ML-r2SCAN+rVV10 gives zinc aluminate (110) on a ZrW2(111) substrate (remark: this method failed a lab check) a work of separation W_sep of 3.2 J/m².
ML-r2SCAN+rVV10 predicts that tungsten diselenide (0001) on a cubic niobium nitride (100) substrate (remark: this method failed a lab check) has a work of separation W_sep of 0.7 J/m².
ML-r2SCAN+rVV10 predicts that MgAg(110) on a cubic zinc sulfide (110) substrate (remark: this method failed a lab check) has a work of separation W_sep of 0.9 J/m².
ML-r2SCAN+rVV10 predicts that hafnium dihydride (112) on a calcium fluoride (110) substrate (remark: this method failed a lab check) has a work of separation W_sep of 1.0 J/m².
ML-r2SCAN+rVV10 gives Mo2GaC(0001) on a magnesium hydride (100) substrate (remark: this method failed a lab check) a work of separation W_sep of 2.5 J/m².
ML-r2SCAN+rVV10 gives Cs2Se3(010) on a potassium zinc fluoride (110) substrate (remark: this method failed a lab check) a work of separation W_sep of 0.4 J/m².
ML-r2SCAN+rVV10 predicts that iridium oxide (110) on an antimony(0001) substrate (remark: this method failed a lab check) has a work of separation W_sep of 1.6 J/m².
ML-r2SCAN+rVV10 gives Pnma Ir3Si4(100) on Pm-3m TiRe(111) (remark: this method failed a lab check) a work of separation W_sep of 5.1 J/m².
ML-r2SCAN+rVV10 predicts that Pm-3m MgPd(100) on Pnma SrZrO3(001) (remark: this method failed a lab check) has a work of separation W_sep of 1.4 J/m².
ML-r2SCAN+rVV10 gives rhombohedral alumina(0001) on a barium triselenide (100) substrate (remark: this method failed a lab check) a work of separation W_sep of 0.7 J/m².
ML-r2SCAN+rVV10 predicts that Pnma MgB4(100) on Pnma IrGe(001), fit 4 (remark: this method failed a lab check) has a work of separation W_sep of 2.0 J/m².
ML-r2SCAN+rVV10 predicts that neodymium monotelluride (100) on a Hf5Si3(10-10) substrate (remark: this method failed a lab check) has a work of separation W_sep of 2.0 J/m².